Throughout this document, values are a machine-learned model's estimates of what the named functional would produce, not calculations or measurements. Some random noise has been added.

With surrogate r2SCAN, the relaxed work of separation (impurity left on the energetically preferred surface) for an interface holding S at a coverage of 1.71 ML between Sr(111) and Ta-ended Ta2N(10-11) (ε-Fe2N structure) (remark: not checked against measurements) is 1.8 J/m².
Within the surrogate r2SCAN+rVV10 approximation, the interfacial work of separation for the Ir(111)-on-rutile-type RuO2(101) interface carrying 7.2 atoms/nm² of S (remark: this method has passed no lab check, and failed one on pairs that react) takes the value 0.5 J/m2.
Density functional theory with surrogate r2SCAN+rVV10 puts the relaxed work of separation (cost per unit area of detaching the film, with the impurity on the more favourable face) for the NiAl(110)-on-Ta-ended CuAl2-type Ta2B(001) interface carrying Mn at a dose of 3.0e14 cm^-2 (remark: this method has passed no lab check, and failed one on pairs that react) at 3.5 J/m2.
Modelling an interface holding H at an areal density of 6.2 nm^-2 between Mo(110) and CaO(110) (rock salt structure) (remark: not checked against measurements) with surrogate r2SCAN, one finds that the relaxed interfacial work of separation is 0.9 J/m2.
What does surrogate r2SCAN+rVV10 give for the relaxed work of separation of Pd(111) deposited over an amount of O equivalent to 0.73 ML on sinoite-type Si2N2O(110) (remark: this method failed its lab check)? 2.14 J/m².
What does surrogate r2SCAN give for the relaxed work of adhesion of a film of Sn(100) on wurtzite-type GaN(10-10) with 12.2 atoms/nm² of F at the interface (remark: not checked against measurements)? 1.5 J/m².
As for PbWO4(101) (scheelite structure) covered first with Cr at 1/3 monolayer coverage and then with Cr(110) (remark: this method failed a lab check: a work of adhesion's change between two substrates), the work of separation with surrogate r2SCAN+rVV10 comes out at about 1.7 J/m2.
Modelling Au(111) bonded to CrB-type VB(101) with O at a dose of 3.0e14 cm^-2 in between (remark: this method has passed no lab check, and failed one on pairs that react) with surrogate r2SCAN+rVV10, one finds that the relaxed separation work (lower of the values for leaving the impurity on the film or on the substrate) is about 1.7 J/m².
Applied to CuPd(110) deposited over B impurities at 9.7e14 cm⁻² on PtCoO2(01-12) (delafossite structure) (remark: not checked against measurements), surrogate r2SCAN gives the relaxed work of separation (cost per unit area of detaching the film, with the impurity on the more favourable face) as 2.5 J/m².
The surrogate r2SCAN number for the relaxed separation work (lower of the values for leaving the impurity on the film or on the substrate) of a layer of CuAu(101) on a substrate of rutile-type SnO2(101) with C at 12.5 atoms per nm² sandwiched between them (remark: not checked against measurements) is about 0.09 J/m².
Going by surrogate r2SCAN, the relaxed separation work (lower of the values for leaving the impurity on the film or on the substrate) for Cr(110) on La2O3(0001) (A-type sesquioxide structure) with 4.7e14 atoms/cm² of S trapped beneath the film (remark: not checked against measurements) should be about 0.7 J/m².
Result for Os(0001) on GeO2(110) (rutile structure) with B at a dose of 7.0e14 cm^-2 between them (remark: not checked against measurements), surrogate r2SCAN level, impurity-modified work of separation: 1.3 J/m².
Checked the surrogate r2SCAN+rVV10 film-substrate work of separation (including relaxation, with the impurity remaining on the surface where it is more stable) for Sr(111)/W-ended WC(0001) (tungsten carbide structure) with 3/4 ML of Mn between film and substrate (remark: this method has passed no lab check, and failed one on pairs that react) and got about 2.2 J/m².
For Ru(0001) in contact with Si3N4(10-10) (β-silicon nitride structure) across an interface containing C at a dose of 1.2e15 cm^-2 (remark: this method failed its lab check), surrogate r2SCAN+rVV10 gives the work of separation (relaxed, with the impurity staying on whichever surface gives the lower energy) as 3.11 J/m².
Evaluating the relaxed work of adhesion for Al2O3(0001) (corundum structure) covered first with B at an areal density of 7.7 nm^-2 and then with Pt(111) (remark: not checked against measurements) with surrogate r2SCAN gives about 1.8 J/m2.
For a system consisting of Al(111) bonded to B-ended aluminium diboride-type TaB2(0001) with 5.2 atoms/nm² of C in between (remark: this method has passed no lab check, and failed one on pairs that react), the surrogate r2SCAN+rVV10 work of separation is about 2.2 J/m².
